Estimated by a model fitted to DFT

bixbyite Sc2O3 in Ia-3, migration of the Cu_Sc–V_Sc pair, -4 charge state
functional: ML-predicted DFT-r2SCAN
migration barrier: 2.27 eV

rutile GeO2 in P42/mnm, Ti_Ge–B_Ge
functional: surrogate DFT-HSE06
remark: shallow levels aren't counted
trap level Et − Ev (0/-): 0.63 eV

β-Si3N4 in P63/m, Sn on Si's site next to a vacancy of N
functional: estimated DFT-HSE06
binding energy Eb (positive = bound) for Fermi level at the conduction band minimum: 0.55 eV

m-HfO2, Na_Hf–K_Hf
functional: surrogate DFT-HSE06
remark: shallow levels aren't counted
trap level Et − Ev (-/2-): 1.3 eV

β-Ga2O3, Mo_Ga–Al_Ga
functional: estimated DFT-HSE06
binding energy Eb (positive = bound) for Fermi level at the host's own trapped hole's level: -0.08 eV

GaP, Li_Ga–F_P
functional: surrogate DFT-HSE06
binding energy Eb (positive = bound) for F_P[0] + Li_Ga[2-] → (F_P-Li_Ga)[2-]: 1.29 eV

zinc-blende InP in F-43m, Ga on P's site next to interstitial Be
functional: surrogate DFT-HSE06
remark: shallow levels aren't counted
trap level Et − Ev (+/0): 0.42 eV

α-quartz SiO2 in P3221, Lu hopping between interstitial positions, +1 charge state
functional: estimated DFT-r2SCAN
migration barrier: 0.64 eV